Estimated by a model fitted to DFT

compound & symmetry & case & functional & remark & result \\
\hline
cubic In2O3 & - & complex of Re incorporated on the In sublattice and Cu at an interstitial site & ML-predicted HSE06 & shallow levels aren't counted & ε(+1/+2) − E_v 2.28 eV \\
cubic Sc2O3 & - & complex of Lu incorporated on the Sc sublattice and an O vacancy defect & estimated HSE06 & shallow levels aren't counted & ε(-1/0) − E_v 5.38 eV \\
alpha-GaN & - & complex of Sn incorporated on the Ga sublattice and F at an interstitial site & ML-estimated HSE06 & shallow levels aren't counted & ε(0/+2) − E_v 0.12 eV \\
diamond-cubic Ge & Fd-3m & Sb on Ge's site next to interstitial K & surrogate HSE06 & shallow levels aren't counted & ε(0/+2) − E_v 0.66 eV \\
wurtzite AlN & - & complex of Ge incorporated on the Al sublattice and O at an interstitial site & ML-estimated HSE06 & shallow levels aren't counted & ε(-1/+1) − E_v 2.54 eV \\
HfZrO4 & Pc & B on Zr's site next to Cd on Hf's site, an ordered alloy & ML-HSE06 & shallow levels aren't counted & ε(-5/-3) − E_v 5.52 eV \\
beta-Si3N4 & P63/m & Al on Si's site next to Al on Si's site & estimated HSE06 & shallow levels aren't counted & ε(0/+1) − E_v 0.02 eV \\
monoclinic HfO2 & P2_1/c & complex of Sr incorporated on the Hf sublattice and Fe at an interstitial site & estimated HSE06 & shallow levels aren't counted & ε(+2/+3) − E_v 0.18 eV \\